Estimates for ideal, clean interfaces

Crystal	Method	Remark	Result
P63/mmc Re(0001) on Fm-3m YH2(111)	estimated r²SCAN+rVV10	-	work of separation (WoS) 2.89 J/m^2
FeNi(100) on a BeTe(110) substrate	estimated r²SCAN+rVV10	this method failed a lab check: work of separation	work of separation (WoS) 1.48 J/m^2
NiB(010) on an YSF(10-10) substrate	estimated r²SCAN+rVV10	this method failed a lab check: work of separation	work of separation (WoS) 0.57 J/m^2
PbSe(111) on a rhombohedral Ga2O3(0001) substrate	estimated r²SCAN+rVV10	-	work of separation (WoS) 0.91 J/m^2
Ti8C5(0001) on a monoclinic MoTe2(001) substrate	estimated r²SCAN+rVV10	-	work of separation (WoS) 2.34 J/m^2
NiSb(10-10) on a Ta2C(10-10) substrate	estimated r²SCAN+rVV10	-	work of separation (WoS) 3.5 J/m^2
InS(101) on a ZnSiN2(100) substrate	estimated r²SCAN+rVV10	-	work of separation (WoS) 1.5 J/m^2
Pnma Sr2Sn(001) on Fd-3m Ge(100)	estimated r²SCAN+rVV10	-	work of separation (WoS) 1.71 J/m^2
Hf(10-10) on a CaMoO4(001) substrate	estimated r²SCAN+rVV10	this method failed a lab check: work of separation	work of separation (WoS) 3.31 J/m^2
R-3m NaN3(01-12) on P63/mmc MoSe2(0001)	estimated r²SCAN+rVV10	-	work of separation (WoS) 0.24 J/m^2
Pt(100) on a PtS(101) substrate	estimated r²SCAN+rVV10	this method failed a lab check: work of separation	work of separation (WoS) 2.48 J/m^2
Cr2AlC(0001) on a MgF2(110) substrate	estimated r²SCAN+rVV10	this method failed a lab check: work of separation	work of separation (WoS) 0.71 J/m^2
HfS3(001) on a Lu2O3(110) substrate	estimated r²SCAN+rVV10	-	work of separation (WoS) 0.6 J/m^2
Pt3Sn(111) on Si-ended V3Si(111) (A15 structure)	estimated r²SCAN+rVV10	this method has passed no lab check, and failed one on pairs that react	interfacial cleavage energy 3.72 J/m^2
P63/mmc Ti2InN(0001) on R-3 CaSnO3(0001)	estimated r²SCAN+rVV10	this method failed a lab check: work of separation	work of separation (WoS) 2.61 J/m^2
O-ended delafossite-structured PtCoO2(01−11) covered by Pb(111)	estimated r²SCAN+rVV10	this method has passed no lab check, and failed one on pairs that react	interfacial cleavage energy 1.65 J/m^2
PtGe(001) on a PtSi(100) substrate	estimated r²SCAN+rVV10	-	work of separation (WoS) 3.29 J/m^2
BaAg2(112) on a V3B4(001) substrate	estimated r²SCAN+rVV10	-	work of separation (WoS) 2.23 J/m^2
GeSe(001) on a K3OI(100) substrate	estimated r²SCAN+rVV10	-	work of separation (WoS) 1.01 J/m^2
Im-3m Cs(110) on C2/c Ta2O5(100)	estimated r²SCAN+rVV10	this method failed a lab check: work of separation	work of separation (WoS) 0.98 J/m^2
P6/mmm VB2(10-11) on I-4 Zr3Te(101)	estimated r²SCAN+rVV10	-	work of separation (WoS) 3.12 J/m^2
WSi2(110) on a K2S(111) substrate	estimated r²SCAN+rVV10	this method failed a lab check: work of separation	work of separation (WoS) 0.47 J/m^2
Ti5Te4(110) on a Pt(111) substrate	estimated r²SCAN+rVV10	-	work of separation (WoS) 2.53 J/m^2
CdCl2(0001) on a TiS3(101) substrate	estimated r²SCAN+rVV10	-	work of separation (WoS) 0.16 J/m^2
SrHg(110) on a PrH2(110) substrate	estimated r²SCAN+rVV10	-	work of separation (WoS) 1.31 J/m^2
Pm-3m Ti3AlC(100) on Fm-3m Pt(111)	estimated r²SCAN+rVV10	-	work of separation (WoS) 5.14 J/m^2
Nb5Si3(101) on a Fe3Al2Si4(010) substrate	estimated r²SCAN+rVV10	-	work of separation (WoS) 3.65 J/m^2
Al3Sc(111) on CdF2(111) (fluorite structure)	estimated r²SCAN+rVV10	this method failed a lab check: a work of adhesion's change between two substrates	interfacial cleavage energy 1.34 J/m^2
Al(100) on a CsCuO(110) substrate	estimated r²SCAN+rVV10	this method failed a lab check: work of separation	work of separation (WoS) 0.41 J/m^2
Ir4Si5(100) on a BaTiF6(11-20) substrate	estimated r²SCAN+rVV10	this method failed a lab check: work of separation	work of separation (WoS) 0.46 J/m^2
P4/mcc TaTe4(100) on P6/mmm NbB2(10-11)	estimated r²SCAN+rVV10	-	work of separation (WoS) 0.85 J/m^2
aluminium diboride-structured MgB2(10−11) covered by Sc(0001)	estimated r²SCAN+rVV10	this method has passed no lab check, and failed one on pairs that react	interfacial cleavage energy 3.58 J/m^2